# Estimates from a network trained on simulations for materials that may not exist (not simulated directly)

[ML-DFT (r2SCAN)] LaRu2Zn2Nb (P4/mmm): plasma frequency = 3.18 eV
[ML-r2SCAN with HSE06's shift] amorphous silicon aluminum zirconium oxynitride (Si0.52Al0.33Zr0.15O0.937N0.599) (remark: a learned potential made the glass; this method failed a lab check): predicted Tauc gap = 3.97 eV